Within ML-r2SCAN+rVV10, hexagonal Ba1 P1 Pd12 Y1 (P-62m, #189) is found to have a bulk modulus of 141 GPa.